I-4 Zr3Te(100) on F-43m GaAs(111)A, fit 3 / ML-r2SCAN+rVV10 (remark: this method failed a lab check) / work of separation per unit area: 2.5 J/m²
tetragonal SnPbTe2 in P4/mmm, Pb monovacancy, growth conditions most conducive to defect formation / ML-r2SCAN with HSE06 band edges (remark: further charges may be stable) / defect formation energy at mid-gap: -0.5 eV
Co2B/AlN(0001) contact / ML-r2SCAN with HSE06 band edges (remark: this method failed a lab check) / n-type barrier height: 2.8 eV
NiCrV4O12 in P1 / ML-r2SCAN+U / me*: 6 m0
cubic MgSe2 in Pa-3, Zn-on-Se substitution / ML-HSE06 (remark: further charges may be stable) / trap level Et − Ev (0/−): 1.9 eV
CaO(001)/Mg(0001) interface / ML-r2SCAN+rVV10 with HSE06 band edges / n-type barrier height: 1.9 eV
KGa3(110)/monoclinic BiVO4(010) / ML-r2SCAN+rVV10 with HSE06 band edges / valence band offset (KGa3 relative to BiVO4): 2.9 eV
monolayer α-In2Se3 (tetrahedral In down) on Hf(0001) / ML-r2SCAN+rVV10 with HSE06 band edges (remark: this method failed a lab check) / n-type barrier height: 0.6 eV